# Properties predicted by machine learning for possibly hypothetical materials

compound; symmetry; method; elastic constant (C44) [GPa]
Sr3Hf2VO9; No. 12; ML-r2SCAN+U; 97.5
Ca2NiSr6; C2/m; ML-DFT (r2SCAN); 8.8
Zr6Sc3Ta2Si4C4; No. 8; ML-DFT (r2SCAN); 110.4
Ba9Ra3In4As12; Pnma; ML-r2SCAN+rVV10; 21.4
Hf4AlC2O; No. 187; ML-DFT (r2SCAN); 129.9
GeMg6Sn2; No. 123; ML-DFT (r2SCAN); 34.3
RhIrS4; No. 14; ML-DFT (r2SCAN); 87.5
BaCe2MnSe5; I4/mcm; ML-DFT (r2SCAN); 26.0
Sr2TiTe4; P21/m; ML-r2SCAN+rVV10; 12.5
SrCa3Ga2As2P; No. 164; ML-r2SCAN+rVV10; 28.5
TeIr2Ge2; P4/nmm; ML-DFT (r2SCAN); 41.1
La6Ta5Cu6Pd5; No. 51; ML-DFT (r2SCAN); 33.2
IrRh6Li; No. 12; ML-DFT (r2SCAN); 153.6
Sc7SiN5; No. 63; ML-DFT (r2SCAN); 105.5
AgAs3O6; No. 166; ML-DFT (r2SCAN); 3.0
RbCeP4S11; No. 14; ML-r2SCAN+rVV10; 11.6
Y2GeS; No. 166; ML-DFT (r2SCAN); 64.3
RbCdAsS3; No. 14; ML-r2SCAN+rVV10; 11.2
Zr2MnCu6Pt27; No. 190; ML-DFT (r2SCAN); 88.0
Sr12MgMn6; No. 204; ML-DFT (r2SCAN); 10.7
NpZnMn3; No. 107; ML-DFT (r2SCAN); 51.7
Cs2KAsS4; P2/c; ML-r2SCAN+rVV10; 7.7
Sr4Mg3Ir10Au3; No. 119; ML-DFT (r2SCAN); 41.8
RuS6; No. 14; ML-DFT (r2SCAN); 20.8
Sr6Pt5Ir; No. 229; ML-DFT (r2SCAN); 27.2
CsCu2NbSe4; Ama2; ML-r2SCAN+rVV10; 7.3
Ba9SrCa2; No. 123; ML-DFT (r2SCAN); 9.3
ScInGe4Pd2; No. 164; ML-DFT (r2SCAN); 24.3
Sr6La9W5N15; No. 206; ML-DFT (r2SCAN); 47.0
AgTe2S; Ibam; ML-r2SCAN+rVV10; 13.4
Eu3Y6AlGa3O9; No. 139; ML-r2SCAN+rVV10; 44.1
C4H8I2Te2S; No. 2; ML-r2SCAN+rVV10; 7.2